Approximate values: calculated results with some random noise added.

The approximate HSE06 result for the pairing energy (neutral pair from neutral constituents, positive means attraction) of Nb on Ti's site next to interstitial H in anatase TiO2 (I41/amd) is about 0.4 eV.
Evaluating the pairing energy (neutral pair from neutral constituents, positive means attraction) for the hydrogen–fluorine complex (H<sub>i</sub>–F<sub>O</sub>) in β-Ga<sub>2</sub>O<sub>3</sub> (C2/m) with approximate HSE06 gives about 0.12 eV.
Estimated pairing energy (neutral pair from neutral constituents, positive means attraction) for the tellurium–tellurium complex (TeAs–TeAs) in zinc blende AlAs (F-43m) (remark: the host may rearrange around Te_As–Te_As(0)) (approximate HSE06): about -0.28 eV.
Within the approximate HSE06 approximation, the pairing energy (neutral pair from neutral constituents, positive means attraction) for interstitial H next to interstitial O in bixbyite In2O3 (Ia-3) takes the value about 0.8 eV.
